Estimates, from a fitted model

ML-estimated elastic constant C33 [GPa]
Mg0.044Hf0.011Ti0.033La0.912N, 200
Er2S6W, 80
Ga9La2NiRh2, 170
Ba4O6Pd, 170
AuNiPd, 220
Mo4In20.7S0.3, 120
ErMg2NbS5Se, 110
As4Si3, 100
Rh1.584I0.396S3, 90
C3K, 44
lithium potassium molybdate, 45
NaScC2N4, 140
Hf5Si3, 260
calcium hydride fluoride, 100
Mn0.98Zn0.02F2, 160
SiC0.92Te0.08, 390
Al3Ge3In, 120
SrSeF, 75
DyNiPt4Ge2, 260
Zn0.0504Mg0.0056Hf0.056Al0.888N, 340
Ta0.1Ti0.9 (P63/mmc), 180
Mg0.044Hf0.044Al0.8573Fe0.0547N, 330
AlCoY, 130
Ag5F8Gd, 90
MgAs, 100
Cl3CoK, 42
Br5CoK3, 26
YNi2B2Te, 200
CSn, 240
CGe2HoNi2, 240
C2Mo5P, 450
Sr2GeO4, 170